# Values estimated by a neural network (not calculations)

[ML-r²SCAN] ordered As2Se1.5S1.5 (P31m, trigonal): mean κ_lat at 300 K with no phonon–isotope scattering (r2SCAN phonon BTE) = 1.44 W/(m·K)